Values estimated by a neural network for real and hypothetical materials

ML-DFT-r2SCAN run on amorphous SiO2/HfO2 with an oxide layer of 50% La and 50% Ta (remark: a learned potential made the glass; this method failed a lab check; the HfO2 is largely crystalline) finished: threshold shift = -0.363 V
ML-DFT-r2SCAN run on a-SiO2/(Sc,Yb)O_x/a-HfO2 (Sc:Yb = 50:50 in the interlayer) (remark: a learned potential made the glass; this method failed a lab check; the HfO2 is largely crystalline) finished: threshold shift = -0.179 V
ML-DFT-r2SCAN run on a-SiO2/(Ga,Nd)O_x/a-HfO2 (Ga:Nd = 75:25 in the interlayer) (remark: a learned potential made the glass; this method failed a lab check; the HfO2 is largely crystalline) finished: threshold shift = -0.122 V
ML-DFT-r2SCAN run on a-SiO2/(Pm,Zr)O_x/a-HfO2 (Pm:Zr = 75:25 in the interlayer) (remark: a learned potential made the glass; this method failed a lab check; the HfO2 is largely crystalline) finished: threshold shift = -0.441 V
ML-DFT-r2SCAN run on a-SiO2/(V,U)O_x/a-HfO2 (V:U = 75:25 in the interlayer) (remark: a learned potential made the glass; this method failed a lab check; the HfO2 is largely crystalline) finished: threshold shift = -0.241 V
ML-DFT-r2SCAN run on a-SiO2/(Ac,Mo)O_x/a-HfO2 (Ac:Mo = 50:50 in the interlayer) (remark: a learned potential made the glass; this method failed a lab check; the HfO2 is largely crystalline) finished: threshold shift = -0.459 V
ML-DFT-r2SCAN run on a-SiO2/(Be,Sr)O_x/a-HfO2 (Be:Sr = 75:25 in the interlayer) (remark: a learned potential made the glass; this method failed a lab check; the HfO2 is largely crystalline) finished: threshold shift = -0.315 V
ML-DFT-r2SCAN run on a-SiO2/(Cs,Ga)O_x/a-HfO2 (Cs:Ga = 75:25 in the interlayer) (remark: a learned potential made the glass; this method failed a lab check; the HfO2 is largely crystalline) finished: threshold shift = -1.750 V